Predictions of a model fitted to DFT for known or invented materials.

When β-Ga0.75Al1.25O3/β-Al1.25In0.25Ga0.5O3 grown on β-Al0.5Ga1.5O3(−201) is calculated with an ML model of a dielectric-dependent hybrid + spin-orbit coupling (remark: this method failed a lab check), the hole barrier from the first layer into the second is -0.2 eV.